# Values estimated by a neural network for materials that may not exist

With ML-r²SCAN, we obtain for amorphous Te56Ti27Ge10La7 oxide (remark: a learned potential made the glass) an ε(0) of 21.1.

With ML-r²SCAN, we obtain for orthorhombic CeInS3 [Pnma, #62] (remark: without LO-TO splitting) a highest optical phonon frequency at Γ of 323 1/cm.

With ML-r²SCAN, we obtain for the In_Rh–Rh_In double antisite in hexagonal Dy3RhIn5 [P-62m, #189] (charge: 0) an antisite pair formation energy (nearby sites) of 0.91 eV.

Calculations on a neutral O-site vacancy in monoclinic Sc3Al2Cu4BiO11 [C2/m, #12] (O-rich limit) with ML-r²SCAN yield an energy of formation of 4.64 eV.

Calculations on NiSi (001) grown on MoSi2 (101) with ML-r2SCAN+rVV10 (remark: this method failed a lab check) yield a work per unit area to separate the interface into two free surfaces of 3.03 J/m^2.

With ML-r²SCAN, we obtain for a neutral Sc-site vacancy in monoclinic ordered Sc3In1.5Ga0.5 [P2_1/m, #11] (Sc-rich limit) an energy of formation of 1.18 eV.

With ML-r2SCAN with HSE06 band edges, we obtain for substitutional S on the N site in tetragonal MgHfN2 [I4_1/amd, #141] (in the growth regime where the defect forms most readily) (remark: further charges may be stable) a formation energy (E_F = E_g/2) of 1.47 eV.

Calculations on rhombohedral TlBr3 [R-3, #148] with ML-HSE06 yield a predicted bandgap of 2.14 eV.

With ML-r²SCAN, we obtain for orthorhombic AcTlO3 [Pnma, #62] (remark: without LO-TO splitting) a highest optical phonon frequency at Γ of 533 1/cm.

With ML-r2SCAN with HSE06 band edges, we obtain for the NbO/AlN (0001) interface (remark: this method failed a lab check) a Schottky barrier height for electrons of 2.08 eV.

Calculations on a Be-site vacancy in monoclinic Ag2BeGeTeSe3 [Cm, #8] with ML-r2SCAN+rVV10 with HSE06 band edges (remark: further charges may be stable) yield a (0/−) charge transition level above the VBM of 0.12 eV.

Calculations on the Mo_Pd–Pd_Mo double antisite in cubic MoPd3 [Fm-3m, #225] (charge: 0) with ML-r²SCAN yield an antisite pair formation energy (nearby sites) of 0.80 eV.

With ML-HSE06, we obtain for substitutional As on the Se site in triclinic Rb3GePSe7 [P-1, #2] (remark: further charges may be stable) a (+/0) charge transition level above the VBM of 0.67 eV.

With ML-RPBE, we obtain for the (110) surface of YTiAg2 [Cmcm] a DFT (RPBE) adsorption energy for H* of -0.61 eV.

With ML-r2SCAN+rVV10, we obtain for a two-layer NbTe4I slab (remark: this method failed a lab check) an energy per unit area required to separate the layers of 0.284 J/m^2.

Calculations on amorphous AlTaOxNy (Al:Ta = 90:10, O:N = 68:32) with ML-r²SCAN (remark: a learned potential made the glass) yield a predicted E_gap (incl. tail states) of 2.94 eV.

With an ML model of the study of adsorption in HSE06+D4 (starting from r2SCAN's structures), we obtain for the (111) cubic CuReO4 surface [Fd-3m, #227] a ΔE_S* (HSE06+D4) of 0.95 eV.

With ML-r²SCAN, we obtain for orthorhombic Sc3BaC2 [Cmc2_1, #36] an electrical resistivity at 300 K of 57 μΩ·cm.

Calculations on H at an interstitial site in orthorhombic ordered Hg0.75Mg0.25Se [Pmn2_1, #31] with an ML model of the study of a defect (r2SCAN, against HSE06's band edges) (remark: further charges may be stable) yield a ΔH_f of the defect at E_F = E_VBM + E_g/2 in its most favorable growth limit of 0.76 eV.

With ML-r²SCAN, we obtain for tetragonal GaSb4F13 [I-4, #82] an ε_∞ of 2.86.

Calculations on BaMoO3 (100) on top of cubic ZnS (100), coincidence cell 2 with ML-r2SCAN+rVV10 with HSE06 band edges (remark: this method failed a lab check) yield a Schottky barrier height for electrons of 0.70 eV.

Calculations on orthorhombic Sc2AgAl [Cmcm, #63] with ML-LDA yield an incompressibility of 90 GPa.

With ML-r2SCAN+rVV10, we obtain for orthorhombic ordered Ba7.5Sr1.5NiS10 [Cmmm, #65] a formation energy per atom of -2.19 eV atom⁻¹.

Calculations on Pnma SrH2(001) on P63mc AlN(10-10) with ML-r2SCAN+rVV10 with HSE06 band edges yield an E_v(SrH2) - E_v(AlN) of -0.19 eV.

With ML-r2SCAN+rVV10 with HSE06 band edges, we obtain for the TiO2 (110) [P4_2/mnm]/MgSc2S4 (110) interface an E_v(TiO2) - E_v(MgSc2S4) of -1.66 eV.

With ML-r2SCAN+rVV10, we obtain for the (110) orthorhombic Ca3Sc3Nb2Cu3Te6S7 surface [Pnma, #62] an E_vac − E_VBM of 4.62 eV.

Calculations on In0.3125Al0.6875P/Al0.75Ga0.25As0.8125P0.1875 on InAs(110) with ML-HSE06 + spin-orbit coupling (remark: this method failed a lab check) yield an E_c(Al0.75Ga0.25As0.8125P0.1875) - E_c(In0.3125Al0.6875P) of 0.07 eV.

Calculations on triclinic Mg4Ga12Sb3Te4S9 [P-1, #2] with ML-r2SCAN+rVV10 yield a G of 19.9 GPa.

Calculations on the NiAl (110)/SiO2 (101) (α-cristobalite type) interface with ML-r2SCAN+rVV10 with HSE06 band edges yield a Schottky barrier height for electrons of 3.93 eV.

Calculations on V_Mg migration in tetragonal ordered MgIn0.5Ga0.5S2 [I-42m, #121] (ion charge: 1, path: the easiest) with ML-r2SCAN+rVV10 on a learned potential's paths yield a migration energy ΔE_m of 0.88 eV.

Calculations on the interface between B2Ge2O7 and GaN with ML-r2SCAN with hybrid band edges (remark: a learned potential made the glass; this method failed a lab check) yield an E_c(B2Ge2O7) - E_c(GaN) of 2.39 eV.

Calculations on a La interstitial in orthorhombic LaBO3 [Pnma, #62] with ML-HSE06 (remark: further charges may be stable) yield a (+/0) charge transition level above the VBM of 5.07 eV.